Surrogate-model predictions

1T-PdTe2(0001)/L21 Co2FeAl(111) stack; estimated r2SCAN+rVV10; work of separation 3.1 J/m²
P63mc GaN(11-20) on Fm-3m CeO2(111); estimated r2SCAN+rVV10; work of separation 1 J/m²
orthorhombic ScGe2(010)/orthorhombic SrRuO3(010) stack; estimated r2SCAN+rVV10; work of separation 4.85 J/m²
tetragonal FePt(100)/L12 NbRh3(100) stack; estimated r2SCAN+rVV10; work of separation 5.15 J/m²
I41/amd Sn(101) on Fm-3m Rh(111); estimated r2SCAN+rVV10; work of separation 3.23 J/m²
P63/mmc Co(10-11) on P63/mmc MoSe2(0001); estimated r2SCAN+rVV10 (remark: this method failed a lab check: work of separation); work of separation 1.13 J/m²
cubic ScPt3(111)/antifluorite Li2O(111) stack; estimated r2SCAN+rVV10 (remark: this method failed a lab check: work of separation); work of separation 1.25 J/m²
F-43m BP(110) on I4/mmm OsAl2(001); estimated r2SCAN+rVV10; work of separation 2.17 J/m²